1. calcium zinc gallium nitride CaZn2Ga2N4 (space group Cm, no. 8), temperature: 300 K: ML-r2SCAN meta-GGA monoisotopic lattice thermal conductivity 8.6 W/(m·K)
2. cesium rubidium gallium antimonide Cs2RbGa2Sb3 (space group Fmm2, no. 42): ML-r2SCAN+rVV10 estimated E_g 0.45 eV
3. Zr (space group P63/mmc, no. 194), dilute Cr solute: ML-r2SCAN meta-GGA solution enthalpy referenced to the pure solute element 0.77 eV
4. CuAuSn3 (space group P-1): ML-r2SCAN meta-GGA plasma energy ħω_p 5.96 eV
5. intermetallic ScPdAuSn (space group F-43m, no. 216): ML-r2SCAN meta-GGA bulk elastic modulus 125 GPa
6. barium calcium indium silicide Ba4CaIn3Si5 (space group P3m1, no. 156), (01-12) surface plane: an ML model of the study of adsorption in HSE06 (starting from r2SCAN's structures) HSE06-calculated hydrogen adsorption energy ΔE_H -0.56 eV
7. Zr(0001) bonded to CaWO4(001) (scheelite type): ML-r2SCAN+rVV10 with HSE06 band edges φ_Bn 1.03 eV
8. intermetallic TaVPt2 (space group Cmmm, no. 65): ML-r2SCAN meta-GGA estimated E_g 0.00 eV